Surrogate-model predictions

wurtzite AlN in P63mc, complex of As in place of one Al atom and the N vacancy by ML-HSE06 → complex binding energy, As_Al(+1) + v_N(+1) → As_Al–v_N(+2) 1.02 eV
3C-SiC in F-43m, nearest-neighbor pair of S substituting for C and an As_C substitution by surrogate HSE06 → energy lowering upon pairing, As_C(+1) + S_C(+2) + e⁻ → As_C–S_C(+2) -0.66 eV
cubic CdTe, extra Cd atom between lattice sites and an extra Cr atom between lattice sites side by side by surrogate HSE06 → equilibrium binding energy at the valence band's top -0.7 eV
diamond cubic Si, ruthenium at a silicon site paired with a Li_i interstitial by surrogate HSE06 → binding energy in the neutral charge state 0.81 eV
crystalline InGaZnO4, with Ga and Zn ordered in rows, rhenium in place of one zinc atom beside aluminum substituting for indium by ML-HSE06 → charge-neutral pair binding energy 0.04 eV
hexagonal BN, complex of Mn substituting for B and a Mn_i interstitial by ML-predicted HSE06 → association energy for Mn_B(-1) + Mn_i(+1) → Mn_B–Mn_i(0) 2.83 eV
wurtzite ZnO, substitutional Sc on the Zn site directly beside a single Na atom replacing Zn by estimated HSE06 → binding energy evaluated at mid-gap 0.55 eV
cuprite Cu2O, first-neighbour pair formed by P on the O sublattice and Na substituting for Cu by ML-HSE06 (remark: shallow levels aren't counted) → position of the +2/+1 level above the VBM 0.19 eV
monoclinic Ga2O3, one Mo atom in place of a host Ga atom and Fe occupying one Ga site on neighbouring sites by ML-HSE06 (remark: shallow levels aren't counted) → thermodynamic 0/-1 level above the valence band 3.84 eV
hafnon, HfSiO4, complex of Mo substituting for Si and substitutional Zn on the Hf sublattice by surrogate HSE06 → reaction energy gain for Mo_Si(-1) + Zn_Hf(-2) → Mo_Si–Zn_Hf(-3) -0.21 eV
Ge in Fd-3m, Hf(i), q = +1, diamond-cubic by surrogate r2SCAN → hopping barrier for long-range diffusion 1.86 eV
α-Al2O3, phosphorus at an aluminum site beside hafnium replacing an aluminum atom by estimated HSE06 → binding energy of the complex formed via Hf_Al(-1) + P_Al(-4) → Hf_Al–P_Al(-5) 2.3 eV
fluorite CeO2, Mo-on-Ce substitution and a single Be interstitial on neighbouring sites by ML-HSE06 (remark: shallow levels aren't counted) → ε(+4/+3) − E_V 2.29 eV
zinc-blende ZnSe, 1NN complex of W substituting for Zn with one In atom in place of a host Zn atom by estimated HSE06 (remark: shallow levels aren't counted) → (+1/0) level measured from the valence band maximum 2.02 eV
beta-Si3N4 in P63/m, Mg_Si substitutional defect next to the Sc-on-Si substitution by estimated HSE06 (remark: shallow levels aren't counted) → (0/-1) level measured from the valence band maximum 0.83 eV
HfZrO4 in Pc, complex of Ta occupying one Hf site and one K atom in an interstitial position at nearest-neighbour separation, an ordered alloy by ML-estimated HSE06 → Fermi-level-dependent binding energy at mid-gap 0.02 eV
C in Fd-3m, 1NN complex of one P atom in place of a host C atom with a single Fe interstitial by estimated HSE06 (remark: shallow levels aren't counted) → (0/-1) level measured from the valence band maximum 4.21 eV
tetragonal SrTiO3, vacancy left by a missing O atom immediately neighbouring the B_Ti substitutional defect by ML-predicted HSE06 → fixed-charge binding energy for B_Ti(0) + v_O(+2) → B_Ti–v_O(+2) 0.68 eV
3C-GaP, complex of silicon on the gallium site and interstitial sodium by ML-HSE06 → energy gain upon Si_Ga(+1) + Na_i(+1) → Si_Ga–Na_i(+2) -0.41 eV
rutile GeO2 in P42/mnm, Si on O's site next to interstitial vanadium (V, which isn't a vacancy) by ML-estimated HSE06 → binding energy Eb (energy cost of separating the pair) for Si(O) (q = +4) + vanadium(i) (q = +3) ⇌ (Si(O)–vanadium(i)) (q = +7) -2.41 eV
ZrO2, Co atom at an interstitial site carrying total charge +1, tetragonal by ML-HSE06 → diffusion barrier 2.09 eV
bixbyite In2O3 in Ia-3, interstitial Be with Si substituting for O as its nearest neighbour by estimated HSE06 (remark: shallow levels aren't counted) → transition level above valence band (+2/+1) 1.69 eV
rhombohedral LaAlO3, In on La's site next to Nb on Al's site by ML-HSE06 (remark: shallow levels aren't counted) → distance of the 0/-1 level below the conduction band 0.14 eV
zinc-blende InP, 1NN complex of an interstitial Cr atom with substitutional C on the In site by ML-predicted HSE06 (remark: shallow levels aren't counted) → transition level above valence band (0/-1) 1.17 eV
monoclinic HfO2, Ca_Hf-C_i complex by estimated HSE06 → binding energy when E_F lies at the conduction band's bottom -0.95 eV
Si2N2O, interstitial Ti [+3], orthorhombic by ML-r2SCAN → long-range migration barrier 1 eV
AlAs in F-43m, Ga migration by the interstitial mechanism, zinc-blende, charge +3 by ML-estimated r2SCAN → diffusion barrier 1.16 eV
wurtzite GaN, I-on-N substitution directly beside the Cd-on-Ga substitution by ML-HSE06 → binding energy in the neutral charge state 3.47 eV
Y2O3 in Ia-3, diffusing Cl interstitials with charge +1, bixbyite by ML-r2SCAN → migration barrier 1.64 eV
α-quartz SiO2, Cu substituting for Si immediately neighbouring a single Hf atom replacing Si by ML-estimated HSE06 (remark: shallow levels aren't counted) → E(-1/-2) − E_VBM 3.85 eV
Sc2O3 in Ia-3, Co migration by the interstitial mechanism, bixbyite, charge +1 by ML-predicted r2SCAN → diffusion barrier 1.24 eV
zinc-blende GaAs, Cu on the Ga site beside Ca at a Ga site by surrogate HSE06 → binding energy with pair and constituents neutral 0.26 eV